# Machine-learning estimates for real and hypothetical materials

YCuO2(11-22) (P63/mmc) on top of Rb2CaH4(001) (I4/mmm)
functional: ML-r2SCAN+rVV10 with HSE06 band edges
valence band offset ΔEv (positive if lower in Rb2CaH4): 1.1 eV

LaAlO3(110) (Pm-3m) on top of SnO2(100) (P42/mnm)
functional: ML-r2SCAN+rVV10 with HSE06 band edges
valence band offset ΔEv (positive if lower in SnO2): 0.5 eV

RbCl(100) (Fm-3m) on top of Ca5P3O12F(11-20) (P63/m)
functional: ML-r2SCAN+rVV10 with HSE06 band edges
valence band offset ΔEv (positive if lower in Ca5P3O12F): 0.0 eV

Cd2GeAs4(001) (Pnma) on top of WO3(001) (P4/nmm)
functional: ML-r2SCAN+rVV10 with HSE06 band edges
valence band offset ΔEv (positive if lower in WO3): 2.0 eV

AlN(11-20) (P63mc) on top of MoSe2(0001) (P63/mmc)
functional: ML-r2SCAN+rVV10 with HSE06 band edges
valence band offset ΔEv (positive if lower in MoSe2): -1.3 eV

OsSb2(010) (Pnnm) on top of BaSe(100) (Fm-3m)
functional: ML-r2SCAN+rVV10 with HSE06 band edges
valence band offset ΔEv (positive if lower in BaSe): 0.5 eV

Bi2Al4O9(100) (Pbam) on top of SrMoO4(001) (I41/a)
functional: ML-r2SCAN+rVV10 with HSE06 band edges
valence band offset ΔEv (positive if lower in SrMoO4): 2.3 eV

CuBr(110) (F-43m) on top of InSe(0001) (P63/mmc)
functional: ML-r2SCAN+rVV10 with HSE06 band edges
valence band offset ΔEv (positive if lower in InSe): 0.1 eV

CaMg2N2(0001) (P-3m1) on top of Ge(100) (Fd-3m)
functional: ML-r2SCAN+rVV10 with HSE06 band edges
valence band offset ΔEv (positive if lower in Ge): -1.1 eV

Cu2ZnSnSe4(001) (I-4) on top of BaTiO3(110) (P4mm)
functional: ML-r2SCAN+rVV10 with HSE06 band edges
valence band offset ΔEv (positive if lower in BaTiO3): 2.5 eV

LiH(100) (Fm-3m) on top of MgBr2(0001) (P-3m1)
functional: ML-r2SCAN+rVV10 with HSE06 band edges
valence band offset ΔEv (positive if lower in MgBr2): 3.0 eV

Cmce Ba2PdF6(100) on Fd-3m Lu2Ti2O7(100)
functional: ML-r2SCAN+rVV10 with HSE06 band edges
valence band offset ΔEv (positive if lower in Lu2Ti2O7): -0.4 eV

RuS2(100) (Pa-3) on top of CaSiN2(001) (I-42d)
functional: ML-r2SCAN+rVV10 with HSE06 band edges
valence band offset ΔEv (positive if lower in CaSiN2): 0.3 eV

MgSb2O6(100) (P42/mnm) on top of Mg3NF3(100) (Pm-3m)
functional: ML-r2SCAN+rVV10 with HSE06 band edges
valence band offset ΔEv (positive if lower in Mg3NF3): -1.2 eV

Ca2Ta2O7(100) (Fd-3m) on top of HfZrO4(001) (P21) [ferroelectric hafnia (100)]
functional: ML-r2SCAN+rVV10 with HSE06 band edges
valence band offset ΔEv (positive if lower in HfZrO4): 2.1 eV

CuCrO2(01-12) (R-3m) on top of Ta2O5(100) (C2/c)
functional: ML-r2SCAN+rVV10 with HSE06 band edges
valence band offset ΔEv (positive if lower in Ta2O5): 2.3 eV